Machine-learning estimates, not calculations

We ran ML-predicted r²SCAN+rVV10 on I4/mcm Nb5Si3(110) on Fm-3m RbI(100) (remark: this method failed a lab check: work of separation) and found that its work of separation (WoS) is 0.7 J/m^2.
When P4132 Ta3Al2C(100) on R-3m BaNiF6(10-10) is calculated with ML-predicted r²SCAN+rVV10 (remark: this method failed a lab check: work of separation), the work of separation (WoS) is 4 J/m^2.
We ran ML-predicted r²SCAN+rVV10 on tetragonal Mo₃B₂(100) on a cubic TbHg(110) substrate and found that its work of separation (WoS) is 3.3 J/m^2.
We ran ML-predicted r²SCAN+rVV10 on cubic PrHg(111) on a cubic Si(100) substrate (remark: this method failed a lab check: work of separation) and found that its work of separation (WoS) is 2.6 J/m^2.